Typical value at room temperature, ML-estimated characteristic Debye temperature of SbF5: 180 K